Properties predicted by machine learning for real and hypothetical materials (not calculations):

Crystal	Symmetry	System	Theory	Remark	Result
CsYGeSe3	P21/m	-	ML-HSE06	-	predicted band gap 1.54 eV
Co2SbSi2	P6_3/mmc	-	ML-r2SCAN+rVV10	-	bulk modulus K 160 GPa
disodium dimolybdate	P-1	-	ML-r2SCAN	-	clamped-ion permittivity ε∞ computed with the r2SCAN functional 3.38
ScIn3/β-Ga2O3(001) stack	-	-	ML-r2SCAN with HSE06 band edges	this method failed a lab check	electron barrier height -0.07 eV
Mg3WN4	Pmn21	Nb on W's site, in the growth that favours it most	ML-r2SCAN with HSE06 band edges	further charges may be stable	formation energy (EF = Eg/2) 0.86 eV
ML MoTe2/NbC(100) interface	-	-	ML-r2SCAN+rVV10	-	unrelaxed work of separation W_sep 0.74 J m-2
Al3SbAs2	Imm2	(010) facet	ML-r2SCAN+rVV10	-	IP 5.40 eV
amorphous Si81Mg19 oxynitride with 32% N	-	-	ML-r2SCAN	a learned potential made the glass	E_form -2.24 eV/atom
Ti2CO	I41/amd	(110) surface	ML-RPBE	-	RPBE-calculated nitrogen adsorption energy ΔE_N* -0.10 eV
InSbO3	Pnma	In migration by the vacancy mechanism, charge: 3, path: the easiest	ML-r2SCAN+rVV10 on a learned potential's paths	-	activation barrier for hopping 2.07 eV
YInP2 (yttrium indium phosphide)	P3m1	-	ML-r2SCAN+rVV10	-	predicted band gap 1.06 eV
TiCr2/ZnO(0001) stack	-	-	ML-r2SCAN with HSE06 band edges	this method failed a lab check	electron barrier height -0.62 eV
Pt5Ga3/AlN(000-1) stack	-	-	ML-r2SCAN	-	interface energy 1.58 J m-2
Tl6MgBr8	R3m	-	ML-r2SCAN	-	hole effective mass mp* 1.24 mₑ
Cmc21 BaZnF4(010) on I-42d SiO2(100)	-	-	ML-r2SCAN+rVV10 with HSE06 band edges	-	valence band offset ΔEv (positive if lower in the substrate) 0.21 eV
amorphous Hf56La18In17Si9 oxide	-	-	ML-r2SCAN	a learned potential made the glass	static dielectric constant 18.1
bcc rhenium	-	single yttrium impurity atom	ML-r2SCAN	-	E_sol relative to the pure solute element 1.95 eV
amorphous 43HfO2–41SiO2–16PbO (mol%)	-	-	ML-r2SCAN+rVV10	a learned potential made the glass	density 6.29 g/cm^3
Rh2TaFe	I4/mmm	(110) surface	ML-r2SCAN+rVV10	-	work function Φ 4.34 eV
CoV3Sb2(PO4)6	P1	-	ML-r2SCAN+U	-	predicted band gap 0.86 eV
AgHg2AlS4 (silver mercury aluminum sulfide)	I-42m	Pr at the Hg position	ML-r2SCAN with HSE06 band edges	further charges may be stable; 4f levels left out	E(+1/0) - E_VBM 1.54 eV
amorphous Hf44Sc44Fe12 oxynitride with 41% N	-	-	ML-r2SCAN+rVV10	a learned potential made the glass	density 7.00 g/cm^3
a-B0.69Al0.31O1.091N0.273	-	-	ML-r2SCAN	a learned potential made the glass	static dielectric constant 5.29
Ca2SnPF3	R-3m	-	ML-r2SCAN	-	predicted band gap 1.09 eV